Estimates for ideal, clean interfaces

{"compound": "Be(0001) [P63/mmc]/AgBr(110) [Fm-3m] interface", "method": "surrogate r2SCAN+rVV10", "remark": "this method failed a lab check: work of separation", "ideal work of separation [J m⁻²]": 0.96}
{"compound": "anti-anatase-structured Mo2N(100) with a Hf(0001) overlayer", "method": "surrogate r2SCAN+rVV10", "remark": "this method has passed no lab check, and failed one on pairs that react", "ideal work of separation [J m⁻²]": 4.24}
{"compound": "Pa-3 PdAs2(100) on P63/mmc Pt2B(0001)", "method": "surrogate r2SCAN+rVV10", "ideal work of separation [J m⁻²]": 2.6}
{"compound": "P63/mmc Co(0001) on Pbcm TlF(100)", "method": "surrogate r2SCAN+rVV10", "remark": "this method failed a lab check: work of separation", "ideal work of separation [J m⁻²]": 0.88}
{"compound": "P4mm PbTiO3(100) on P4/nmm LaCuOSe(101)", "method": "surrogate r2SCAN+rVV10", "ideal work of separation [J m⁻²]": 1.5}
{"compound": "Cmcm TiSi2(001) on P63/mmc Sr(10-11)", "method": "surrogate r2SCAN+rVV10", "ideal work of separation [J m⁻²]": 1.52}
{"compound": "LaOF(001) [P4/nmm]/Ge(100) [Fd-3m] interface", "method": "surrogate r2SCAN+rVV10", "ideal work of separation [J m⁻²]": 0.89}
{"compound": "KI(100) [Fm-3m]/RbLuO2(0001) [R-3m] interface", "method": "surrogate r2SCAN+rVV10", "ideal work of separation [J m⁻²]": 0.19}